KBa5Al4B11O28 (110) (space group P2) was studied in ML-r2SCAN meta-GGA, where its surface energy equals 0.94 J/m².
Within ML-r²SCAN+rVV10, C2/c Y2GeO5(110) on P63mc ZnO(11-20) (remark: this method failed a lab check) is found to have a work of separation of 1.30 J/m².
La2Ta2GeO9 (space group C2/m) was studied in ML-r2SCAN meta-GGA, where its static dielectric constant equals 36.9.
a-Al0.38Hf0.33Si0.29O1.001N0.539 was studied in ML-r²SCAN with HSE06's shift (remark: a learned potential made the glass; this method failed a lab check), where its predicted Tauc gap equals 4.27 eV.